{"formula": "Nb5Si2Bi", "sg": "I4/mcm", "case": "V_Nb[0] center, Nb-rich", "xc": "ML-r2SCAN", "net magnetic moment change Δμ [Bohr magnetons]": 0.00}
{"formula": "GeAs2 (germanium diarsenide)", "sg": "Pmc21", "case": "V_Ge[0] center, Ge-rich", "xc": "ML-r2SCAN", "net magnetic moment change Δμ [Bohr magnetons]": 0.00}
{"formula": "Fe2HgTe3", "sg": "Fdd2", "case": "V_Hg[0] center, Hg-rich", "xc": "ML-r2SCAN", "net magnetic moment change Δμ [Bohr magnetons]": 0.01}
{"formula": "NpFeIr6Pd6Au2", "sg": "P4/mmm", "case": "V_Au[0] center, Au-rich", "xc": "ML-r2SCAN", "net magnetic moment change Δμ [Bohr magnetons]": 0.00}
{"formula": "P3PdSi4", "sg": "P21/m", "case": "neutral Si vacancy, Si-rich", "xc": "ML-r2SCAN", "net magnetic moment change Δμ [Bohr magnetons]": -0.01}
{"formula": "Ca2Y7", "sg": "Cmcm", "case": "neutral Y vacancy, Y-rich", "xc": "ML-r2SCAN", "net magnetic moment change Δμ [Bohr magnetons]": 0.52}
{"formula": "YSc3Al4Se3S9", "sg": "P-1", "case": "neutral Al vacancy, Al-rich", "xc": "ML-r2SCAN+rVV10", "net magnetic moment change Δμ [Bohr magnetons]": 0.97}
{"formula": "MgZn3B8C9", "sg": "Cmce", "case": "V_B[0] center, B-rich", "xc": "ML-r2SCAN", "net magnetic moment change Δμ [Bohr magnetons]": 0.54}
{"formula": "Sr2GaCoO4", "sg": "P-3m1", "case": "V_O[0] center, O-rich", "xc": "ML-r2SCAN", "net magnetic moment change Δμ [Bohr magnetons]": 0.00}
{"formula": "InBP2", "sg": "I-42d", "case": "V_In[0] center, In-rich", "xc": "ML-r2SCAN", "net magnetic moment change Δμ [Bohr magnetons]": 1.74}
{"formula": "BaIrGe", "sg": "P213", "case": "V_Ge[0] center, Ge-rich", "xc": "ML-r2SCAN", "net magnetic moment change Δμ [Bohr magnetons]": -0.01}
{"formula": "Zr2Ni3Si", "sg": "P63/mmc", "case": "neutral Zr vacancy, Zr-rich", "xc": "ML-r2SCAN", "net magnetic moment change Δμ [Bohr magnetons]": -0.20}
{"formula": "Sr11Fe2Si10", "sg": "C2/m", "case": "V_Sr[0] center, Sr-rich", "xc": "ML-r2SCAN", "net magnetic moment change Δμ [Bohr magnetons]": 0.02}
{"formula": "Ir2MoAl", "sg": "P4/mmm", "case": "V_Mo[0] center, Mo-rich", "xc": "ML-r2SCAN", "net magnetic moment change Δμ [Bohr magnetons]": 0.00}
{"formula": "Sr3YIr2O9", "sg": "P63/mmc", "case": "V_Y[0] center, Y-rich", "xc": "ML-r2SCAN", "net magnetic moment change Δμ [Bohr magnetons]": 1.30}
{"formula": "CoMo2Ga2", "sg": "P4/mbm", "case": "neutral Mo vacancy, Mo-rich", "xc": "ML-r2SCAN", "net magnetic moment change Δμ [Bohr magnetons]": 0.00}
{"formula": "BaWN3", "sg": "P21/c", "case": "V_W[0] center, W-rich", "xc": "ML-r2SCAN", "net magnetic moment change Δμ [Bohr magnetons]": 0.05}
{"formula": "Ba2GeS4", "sg": "Pnma", "case": "V_S[0] center, S-rich", "xc": "ML-r2SCAN+rVV10", "net magnetic moment change Δμ [Bohr magnetons]": 0.00}
{"formula": "TiPdSb", "sg": "Pnma", "case": "V_Ti[0] center, Ti-rich", "xc": "ML-r2SCAN", "net magnetic moment change Δμ [Bohr magnetons]": 0.69}
{"formula": "Zn2In5", "sg": "P4/mbm", "case": "neutral In vacancy, In-rich", "xc": "ML-r2SCAN", "net magnetic moment change Δμ [Bohr magnetons]": 0.01}
{"formula": "TiMn2B2", "sg": "I4/mmm", "case": "V_Ti[0] center, Ti-rich", "xc": "ML-r2SCAN", "net magnetic moment change Δμ [Bohr magnetons]": 0.82}
{"formula": "Hf8AlZn3Si3Ge", "sg": "P21/m", "case": "neutral Hf vacancy, Hf-rich", "xc": "ML-r2SCAN", "net magnetic moment change Δμ [Bohr magnetons]": 0.00}
{"formula": "MoO(AsO4)", "sg": "P4/n", "case": "V_As[0] center, As-rich", "xc": "ML-r2SCAN+U+rVV10", "net magnetic moment change Δμ [Bohr magnetons]": -0.80}
{"formula": "Co6Sn2B", "sg": "Fm-3m", "case": "V_Co[0] center, Co-rich", "xc": "ML-r2SCAN", "net magnetic moment change Δμ [Bohr magnetons]": 0.47}